ML-HSE06 hybrid DFT predicts that CsRb2BO3 (Pmmn, #59) has an electronic permittivity of 2.59.

ML-r²SCAN+rVV10 gives Mg2Ga2Te2S3 (P-3m1, #164) a hole mass of 1.13 m_e.

ML-HSE06 on a learned potential's paths gives Ir migration by the vacancy mechanism in Sr4SiSn2Ir (P-1) (path: the easiest) a migration barrier of 2.05 eV.

ML-r2SCAN meta-GGA gives the crystalline Ti3RhN4/amorphous HfO2 interface, interfacial oxygen 7 nm⁻² (remark: a learned potential made the glass; this method failed a lab check) an effective work function of 5.57 eV.

ML-r2SCAN meta-GGA gives the (001) surface of Ti2GeAs3 (P-4m2) a surface energy of 0.84 J/m².

ML-r2SCAN meta-GGA gives the (110) surface of η-W3Ni3C a surface energy of 3.04 J/m².

ML-HSE06 with spin-orbit coupling where it matters, over all directions predicts that AgScO2 (C2/c) has an electron effective mass of 0.67 electron masses.

ML-r²SCAN+rVV10 predicts that C10H12N2O (P-1) has a formation energy of -0.12 eV per atom.

ML-r²SCAN+rVV10 with HSE06 band edges predicts that GaSe monolayer/RuAl(110) (remark: this method failed a lab check) has an electron barrier of 1.00 eV.

ML-r²SCAN, quasi-harmonic to first order predicts that ScNi3 (R-3m, #166) has a mean linear thermal expansion at 300 K by r2SCAN of 10.8 10⁻⁶/K.

ML-r2SCAN meta-GGA predicts that TiTcO4 (C2/m, #12) has a formation energy of -2.47 eV per atom.

ML-r2SCAN meta-GGA predicts that scandium in copper at 750 K has a free energy of segregation to grain boundaries of -0.79 eV.

an ML model of the study of adsorption in HSE06+D4 (starting from r²SCAN's structures) gives the (001) surface of HfSiO4 (I41/a, #88) an adsorption energy of OH by HSE06+D4 of 1.97 eV.

ML-r²SCAN+rVV10 predicts that melt-quenched amorphous Si0.53Te0.34W0.13O2.13 (remark: a learned potential made the glass) has a density of 4.09 g/cm³.

ML-r2SCAN meta-GGA predicts that the AuCu/Si(001) metal-semiconductor junction, with interfacial Pd has an interface energy of 0.41 J/m².

ML-r2SCAN meta-GGA gives NaLiTe2O4 (R3m, #160) an electronic permittivity by r2SCAN of 4.24.

ML-r²SCAN on a learned potential's paths gives migration of the S vacancy in Ba2CrNbS6 (C2/m, #12) (ion charge: -2, path: the easiest) a migration barrier of 0.72 eV.

ML-HSE06 hybrid DFT predicts that the (010) surface of LaMoO4 (C2/c) (from the bulk band edges) has an ionization energy of 5.27 eV.

ML-r2SCAN meta-GGA predicts that ZrNiC2 (Amm2, #38) has a shear modulus of 126 GPa.

ML-r²SCAN with HSE06 band edges predicts that a native Se interstitial (Se_i) in BaBi2Se4 (Imma, #74) (remark: further charges may be stable) has a transition level above valence band (+1/0) of 0.45 eV.

ML-r²SCAN+rVV10 predicts that melt-quenched amorphous ZrHfAlOxNy (Zr:Hf:Al = 50:27:23, O:N = 51:49) (remark: a learned potential made the glass) has a density of 6.44 g/cm³.

ML-r2SCAN meta-GGA gives FeCo7Si16 (Fm-3m) a phonon-limited resistivity at 300 K of 10.6 μΩ cm.

ML-r²SCAN+rVV10 with HSE06 band edges gives trigonal ZrTe2(0001) on cubic GaSb(110) (remark: this method failed a lab check) an electron barrier of 0.79 eV.

ML-r2SCAN meta-GGA predicts that the (010) surface of RbPtO2 (Cmcm, #63) (from the bulk band edges) has an ionization energy of 2.60 eV.

ML-r²SCAN with hybrid band edges predicts that an InGaSb2 channel with an amorphous Zn0.8Sc0.2O1.1 dielectric (remark: a learned potential made the glass; this method failed a lab check) has an electron barrier of 0.98 eV.

ML-r2SCAN meta-GGA predicts that the crystalline TiV/amorphous Al2O3 interface (remark: a learned potential made the glass) has a unrelaxed work of separation of 4.14 J/m².

ML-r2SCAN meta-GGA gives melt-quenched amorphous W0.18Co0.14Mo0.11Si0.57 (remark: a learned potential made the glass) a formation energy of -0.05 eV/atom.

ML-r²SCAN+rVV10 predicts that R-3m Ti5Al2C3(0001) on Cmcm NbB(111) (remark: this method failed a lab check) has a work of separation of 4.64 J/m².

ML-r2SCAN meta-GGA predicts that the (31-1) surface of Pb7CuHf15NbO40 (Cm) has a surface energy of 1.04 J/m².

ML-r2SCAN meta-GGA predicts that Na5AuO3 (C2/m, #12) has a formation energy of -1.21 eV per atom.

ML-r²SCAN+rVV10 gives Ba2Ca2Sb3 (C2/m, #12) an electron effective mass of 0.84 electron masses.

ML-r²SCAN+rVV10 with HSE06 band edges gives V(110) on MgF2(110) (rutile structure) an electron barrier of 2.61 eV.